Rough figures, taken from calculations and perturbed at random.

The approximate r2SCAN value of the migration barrier for 3D percolation for B interstitial migration in fcc iridium is 2.17 eV.
For the migration barrier for 3D percolation for Cr interstitial migration in zinc-blende ZnSe (q=+1, unpaired electrons: 5), the approximate HSE06 value is 0.14 eV.
In this work, the Em along [0 1 0] for S migration by the interstitial mechanism in InGaZnO4 (P2/m, ordered crystalline, charge +2) at the approximate HSE06 level is 1.6 eV.
With exchange and correlation described by approximate HSE06, the migration barrier for 3D percolation for Y-vacancy-assisted migration of Y-site Hf in bixbyite yttrium oxide (q=-2) is about 3.47 eV.
Our approximate r2SCAN estimate of the Em along [0 1 0] for vanadium interstitial migration in θ-alumina (q=+2, unpaired electrons: 3) (remark: r2SCAN's barrier changed by +0.36 eV from the smaller supercell to the larger, so it may not be converged in the cell's size; By the program's test, r2SCAN's top is a crossing of two electronic states, and not a smooth saddle) is 0.8 eV.
